Values estimated by a neural network for known or invented materials (not calculations)

| Crystal | Symmetry | Case | Theory | Remark | Result |
|---|---|---|---|---|---|
| BaMgAsH | P4/nmm | - | ML-r2SCAN | - | CBM effective mass 0.4 mₑ |
| Cu2Ho6Ca4O15 | R-3 | O monovacancy, under the most favorable growth conditions for the defect | ML-r²SCAN with HSE06 band edges | further charges may be stable | formation energy (EF = Eg/2) 2.2 eV |
| Nb4PtSi | P4/mcc | (101) surface | ML-r2SCAN | - | workfunction 4.1 eV |
| Tl in Cu at 500 K | - | - | ML-r2SCAN | - | Gibbs energy of GB segregation -0.8 eV |
| Pb3Ti on amorphous SiO2 | - | - | ML-r2SCAN | a learned potential made the glass | ideal work of separation with unrelaxed surfaces 0.1 J/m2 |
| crystalline CrNi on amorphous SiO2 | - | - | ML-r2SCAN | a learned potential made the glass | ideal work of separation with unrelaxed surfaces 1.5 J/m2 |
| Sm5OBr4 | Cmc21 | - | ML-r2SCAN | 4f levels left out | estimated bandgap energy 0.0 eV |
| Pd2Sn3Ta12Zr2La | Cmmm | - | ML-r2SCAN | - | ΔEf -0.2 eV per atom |
| melt-quenched amorphous titanium zirconium silicon oxide (Zr/(Ti+Zr+Si) = 0.33, Si/(Ti+Zr+Si) = 0.23) | - | - | ML-r²SCAN+rVV10 | a learned potential made the glass | E_form -3.3 eV per atom |
| V5Ti | C2/m | - | ML-r2SCAN | - | estimated bandgap energy 0.0 eV |
| Sn2GeSb2 | R-3m | - | ML-r2SCAN | - | shear modulus 28 GPa |
| Al3ZrHf3Sb3Se2S15 | Cm | - | ML-r²SCAN+rVV10 | - | ΔEf -1.2 eV per atom |
| Se3Co3GaP2 | P-62m | (11-21) surface plane | ML-r2SCAN | - | adsorption energy of NH3 calculated with the r²SCAN functional -1.2 eV |
| CoIn2/Si(110) Schottky contact, with Bi segregated at the interface | - | - | ML-r2SCAN | - | interfacial energy per unit area (γ_int) 0.7 J/m2 |
| melt-quenched amorphous SiLaBOx (Si:La:B = 55:37:8) | - | - | ML-r²SCAN+rVV10 | a learned potential made the glass | Young's modulus E 70 GPa |
| amorphous Al88Ni12 oxide | - | - | ML-r2SCAN | a learned potential made the glass | εs 9 |